Surrogate-model predictions

ML-predicted r²SCAN+rVV10 run on Pb(001) on ZrN(001) (rock salt structure) (remark: this method has passed no lab check, and failed one on pairs that react) finished: work of separation = 1.18 J/m²
ML-predicted r²SCAN+rVV10 run on Pnma TiSi(001) on C2/c Ta2O5(110) (remark: this method failed a lab check: work of separation) finished: work of separation = 1.54 J/m²
ML-predicted r²SCAN+rVV10 run on Pm-3m RuAl(111) on P-3m1 Ho2O2Se(01-11) (remark: this method failed a lab check: work of separation) finished: work of separation = 1.86 J/m²
ML-predicted r²SCAN+rVV10 run on P63/mmc V2AlC(0001) on I4/mmm Ca4Bi2O(001) (remark: this method failed a lab check: work of separation) finished: work of separation = 1.58 J/m²
ML-predicted r²SCAN+rVV10 run on hexagonal CdS (10-10)/Cs2Se3 (110) interface finished: work of separation = 0.47 J/m²
ML-predicted r²SCAN+rVV10 run on TiSi2 (021) [Cmcm]/MgB2 (10-11) interface finished: work of separation = 2.37 J/m²
ML-predicted r²SCAN+rVV10 run on CoSi2 (111)/NbGa3 (101) interface finished: work of separation = 2.92 J/m²
ML-predicted r²SCAN+rVV10 run on CrO2 (110)/CdZnTe2 (112) [zincblende (110)] interface (remark: this method failed a lab check: work of separation) finished: work of separation = 0.98 J/m²
ML-predicted r²SCAN+rVV10 run on Cu2CdGeSe4 (001)/InGaO3 (11-20) interface finished: work of separation = 0.75 J/m²
ML-predicted r²SCAN+rVV10 run on GaAs (110)/ZnSnF6 (01-12) interface finished: work of separation = 0.55 J/m²
ML-predicted r²SCAN+rVV10 run on P63/mmc Ti(0001) on Pm-3m Ni3Si(100) finished: work of separation = 5.82 J/m²
ML-predicted r²SCAN+rVV10 run on ilmenite-type CaSnO3 (0001)/Si (110) interface finished: work of separation = 0.45 J/m²